These calculated values have been blurred a little, so none is exact

Calculations on a vacancy on the Ca sublattice and O on the F sublattice on neighbouring sites in fluorite CaF2 with approximate HSE06 (remark: O_F–v_Ca(-3) may not be converged; O_F–v_Ca can rearrange into a lower defect) yield a binding energy of the pair in charge state -3 of -1.97 eV.

With approximate HSE06, we obtain for one N atom in place of a host Se atom paired with the V_W defect at nearest-neighbour distance in bulk 2H-WSe2 a binding energy at E_F = the conduction band's bottom of -0.55 eV.

Calculations on a nearest-neighbor pair of the silicon vacancy and substitutional fluorine on the oxygen sublattice in α-quartz SiO2 with approximate HSE06 yield an association energy for F_O(+1) + v_Si(0) → F_O–v_Si(+1) of 2.96 eV.

Calculations on the Cl_C-P_C pair in 4H-SiC [P63mc] with approximate HSE06 yield a fixed-charge binding energy (q = +1) of -0.36 eV.

Calculations on the first-neighbour pair formed by one Si atom in place of a host B atom and one H atom in an interstitial position in cubic BAs with approximate HSE06 yield a binding energy (positive if they attract) (between neutral defects) of 2.02 eV.

Calculations on N on O's site next to a vacancy of O in hexagonal La2O3 with approximate HSE06 (remark: a level of N_O–v_O may be missing) yield an energy lowering upon pairing, N_O(-1) + v_O(0) → N_O–v_O(-1) of -0.24 eV.

Calculations on Mg substituting for Hf paired with Si at a Hf site in monoclinic HfO2 [P21/c] with approximate HSE06 (remark: the host may rearrange around Mg_Hf–Si_Hf(+1); a lower state of Mg_Hf–Si_Hf(+1) may be missing) yield a binding energy (positive if they attract) (Mg_Hf(0) + Si_Hf(+1) → Mg_Hf–Si_Hf(+1)) of 1.17 eV.

Calculations on a Mg_In substitution next to a vacant In site in bixbyite In2O3 with approximate HSE06 yield a charge-neutral pair binding energy of 1.58 eV.

With approximate HSE06, we obtain for the 1NN complex of a single Mg atom replacing Al with Be substituting for Al in wurtzite AlN a complex binding energy, Be_Al(0) + Mg_Al(0) + h⁺ → Be_Al–Mg_Al(+1) of -0.17 eV.

Calculations on Y on Hf's site next to a vacancy of O in HfSiO4 [I41/amd] with approximate HSE06 yield a reaction energy gain for Y_Hf(-1) + v_O(-1) → Y_Hf–v_O(-2) of 0.12 eV.

Calculations on the first-neighbour pair formed by the V_Si defect and substitutional Hf on the Si site in β-Si3N4 [P63/m] with approximate HSE06 (remark: Hf_Si–v_Si(0) can rearrange into a lower defect; the host may rearrange around Hf_Si–v_Si(0); Hf_Si–v_Si can rearrange into a lower defect; v_Si can rearrange into a lower defect) yield a pair binding energy (Hf_Si(0) + v_Si(0) → Hf_Si–v_Si(0)) of 2.43 eV.

Calculations on Al replacing a Ga atom next to a Ga vacancy in wurtzite GaN [P63mc] with approximate HSE06 yield a binding energy (positive if they attract) (Al_Ga(0) + v_Ga(-3) → Al_Ga–v_Ga(-3)) of 0.5 eV.